Output of a DFT surrogate for materials that may not exist:

Task: estimate the ML-r2SCAN+rVV10 with HSE06 band edges result for Ba3V2O8(0001)/Ba2MgWO6(111).
Answer: hole barrier from the film into the substrate -1.02 eV

Q: What does ML-r2SCAN+rVV10 with HSE06 band edges give for BiCuS2(001)/CrSi2(10-10)?
A: The hole barrier from the film into the substrate is -0.64 eV.

Task: estimate the ML-r2SCAN+rVV10 with HSE06 band edges result for F-43m BeS(100) on R-3c Al2O3(01-12).
Answer: hole barrier from the film into the substrate 2.79 eV

Task: estimate the ML-r2SCAN+rVV10 with HSE06 band edges result for BaZnOS(110)/Ge(100), coincidence cell 2.
Answer: hole barrier from the film into the substrate -1.70 eV

Task: estimate the ML-r2SCAN+rVV10 with HSE06 band edges result for Sr3As4(010)/HoNiSb(110) (remark: 4f levels left out).
Answer: hole barrier from the film into the substrate -0.65 eV

Q: What does ML-r2SCAN+rVV10 with HSE06 band edges give for AgBr(100)/Ba2ZnO3(001)?
A: The hole barrier from the film into the substrate is 0.85 eV.

Q: What does ML-r2SCAN+rVV10 with HSE06 band edges give for InSb(110)/SiO2(100) [I-42d]?
A: The hole barrier from the film into the substrate is 4.31 eV.

Q: What does ML-r2SCAN+rVV10 with HSE06 band edges give for Pnma CaZrO3(010) on R-3m KNdTe2(10-14) (remark: 4f levels left out)?
A: The hole barrier from the film into the substrate is -3.22 eV.

Task: estimate the ML-r2SCAN+rVV10 with HSE06 band edges result for RbHoS2(0001)/CuInSe2(110), coincidence cell 3 (remark: 4f levels left out).
Answer: hole barrier from the film into the substrate 0.72 eV

Task: estimate the ML-r2SCAN+rVV10 with HSE06 band edges result for SiO2(001) [P4_12_12]/CuGaS2(110).
Answer: hole barrier from the film into the substrate -3.24 eV

Task: estimate the ML-r2SCAN+rVV10 with HSE06 band edges result for Te(10-10)/Si(111), coincidence cell 2.
Answer: hole barrier from the film into the substrate 0.46 eV

Task: estimate the ML-r2SCAN+rVV10 with HSE06 band edges result for MgI2(0001)/tetragonal BaTiO3(100), coincidence cell 2.
Answer: hole barrier from the film into the substrate 0.48 eV

Q: What does ML-r2SCAN+rVV10 with HSE06 band edges give for CoF2(100)/CdTe(110)?
A: The hole barrier from the film into the substrate is -1.92 eV.

Q: What does ML-r2SCAN+rVV10 with HSE06 band edges give for CaZn2P2(10-11)/InSb(110)?
A: The hole barrier from the film into the substrate is -0.01 eV.

Task: estimate the ML-r2SCAN+rVV10 with HSE06 band edges result for R-3m Ge4As2Te7(0001) on P21/m Zn3Mo2O9(001).
Answer: hole barrier from the film into the substrate 2.51 eV

Q: What does ML-r2SCAN+rVV10 with HSE06 band edges give for ScAl3C3(0001)/PbSe(100)?
A: The hole barrier from the film into the substrate is 0.70 eV.